Estimated by a model fitted to DFT

hexagonal Re(10-10) on top of hexagonal NbB2(0001) / ML-estimated r2SCAN+rVV10 / work of separation per unit area: 6 J/m^2
Ni(001) on TiSi2(001) (C49 structure) / ML-estimated r2SCAN+rVV10 (remark: this method has passed no lab check, and failed one on pairs that react) / interface separation energy: 4.5 J/m^2
hexagonal MoS2(0001) on top of rhombohedral Al4C3(0001) / ML-estimated r2SCAN+rVV10 / work of separation per unit area: 0.7 J/m^2
Im-3m Nb(110) on P63/mmc WS2(0001) / ML-estimated r2SCAN+rVV10 (remark: this method failed a lab check: work of separation) / work of separation per unit area: 1.5 J/m^2
cubic Ir3Ge7(110) on top of monoclinic BiSe2(100) / ML-estimated r2SCAN+rVV10 (remark: this method failed a lab check: work of separation) / work of separation per unit area: 1.5 J/m^2
cubic GdSb(100) on top of orthorhombic OsAs2(101) / ML-estimated r2SCAN+rVV10 (remark: this method failed a lab check: work of separation) / work of separation per unit area: 2 J/m^2
cubic Cu(111) on top of orthorhombic Ru4Si3(010) / ML-estimated r2SCAN+rVV10 / work of separation per unit area: 3.5 J/m^2
orthorhombic ZrGe(010) on top of tetragonal K2HgO2(110) / ML-estimated r2SCAN+rVV10 (remark: this method failed a lab check: work of separation) / work of separation per unit area: 1.9 J/m^2
tetragonal Pt2Si(112) on top of hexagonal MoN(10-10) / ML-estimated r2SCAN+rVV10 / work of separation per unit area: 2.7 J/m^2
cubic TiW(110) [bcc (110)] on top of cubic YH2(111) / ML-estimated r2SCAN+rVV10 / work of separation per unit area: 2.3 J/m^2
cubic Ag(111) on top of cubic CoGa(110) / ML-estimated r2SCAN+rVV10 / work of separation per unit area: 2.3 J/m^2
I41md NbAs(101) on I-42m Cu2CdSiTe4(001) / ML-estimated r2SCAN+rVV10 (remark: this method failed a lab check: work of separation) / work of separation per unit area: 1.2 J/m^2
Al3Sc(111) in contact with thortveitite-structured Sc2Si2O7(110) / ML-estimated r2SCAN+rVV10 (remark: this method failed a lab check: a work of adhesion's change between two substrates) / interface separation energy: 0.9 J/m^2
cubic LaRu2(110) on top of cubic BaO(100) / ML-estimated r2SCAN+rVV10 (remark: this method failed a lab check: work of separation) / work of separation per unit area: 1.4 J/m^2
cubic HfW2(110) on top of cubic Co2MnSn(110) / ML-estimated r2SCAN+rVV10 / work of separation per unit area: 4.4 J/m^2
hexagonal Re(10-10) on top of tetragonal Pd4S(110) / ML-estimated r2SCAN+rVV10 / work of separation per unit area: 4.2 J/m^2